Rough figures, taken from calculations and perturbed at random

With approximate HSE, we obtain for the complex formed by a F-on-O substitution and a Zr-on-Ga substitution in monoclinic Ga2O3 (remark: F_O–Zr_Ga(0) has rearranged away from the named sites; at or just beyond a band edge in HSE06) a (+2/0) level relative to the valence band maximum of 3.77 eV.
Calculations on the complex formed by a C-on-Si antisite defect and an O-on-C substitution in 4H-SiC in P63mc, No. 186 with approximate HSE yield a (+2/+1) level relative to the valence band maximum of 1.31 eV.
With approximate HSE, we obtain for the complex formed by a Ge-on-Al substitution and a Zr-on-Al substitution in alpha-Al2O3 in R-3c, No. 167 a (+2/0) level relative to the valence band maximum of 4.98 eV.
With approximate HSE, we obtain for the complex formed by an Al-on-Hf substitution and a Ga-on-Hf substitution in ordered Hf0.5Zr0.5O2 in Pc, No. 7 (alloy with ordered site occupancy) (remark: some electrons of Al_Hf–Ga_Hf(-4) may be the host's own; Al_Hf–Ga_Hf(-4) may not be converged) a (-2/-4) level relative to the valence band maximum of 4.97 eV.
Calculations on the complex formed by a Ga-on-Si substitution and a S-on-O substitution in low quartz (SiO2) with approximate HSE yield a (+1/0) level relative to the valence band maximum of 2.2 eV.
Calculations on the complex formed by a Ca-on-Hf substitution and the Li interstitial in m-HfO2 with approximate HSE (remark: the host may rearrange around Ca_Hf–Li_i(+1)) yield a (+1/-1) level relative to the valence band maximum of 0.4 eV.
Calculations on C on Ga's site next to Ge on Ga's site in wurtzite GaN in P63mc with approximate HSE (remark: at or just beyond a band edge in HSE06) yield a (+1/0) level relative to the valence band maximum of 2.97 eV.
With approximate HSE, we obtain for the complex formed by a Ga-on-Al substitution and a S-on-N substitution in w-AlN a (0/-1) level relative to the valence band maximum of 5.28 eV.
With approximate HSE, we obtain for S vacancy in 2H-MoS2 in P63/mmc a (0/-1) level relative to the valence band maximum of 0.73 eV.
Calculations on the complex formed by a F-on-O substitution and a missing Zr atom in monoclinic ZrO2 in P21/c, No. 14 with approximate HSE (remark: the host may rearrange around F_O–v_Zr(+1); the host may rearrange around F_O–v_Zr(0); F_O–v_Zr can rearrange into a lower defect) yield a (+1/0) level relative to the valence band maximum of 1.15 eV.
Calculations on the complex formed by a Zn-on-In substitution and the F interstitial in c-In2O3 with approximate HSE (remark: Zn_In–F_i(+1) can rearrange into a lower defect; Zn_In–F_i(0) can rearrange into a lower defect; the host may rearrange around Zn_In–F_i(0); Zn_In–F_i can rearrange into a lower defect) yield a (+1/0) level relative to the valence band maximum of 0.57 eV.
Calculations on the complex formed by a La-on-Hf substitution and a Ti-on-Hf substitution in hafnon (HfSiO4) with approximate HSE yield a (+2/+1) level relative to the valence band maximum of 0.47 eV.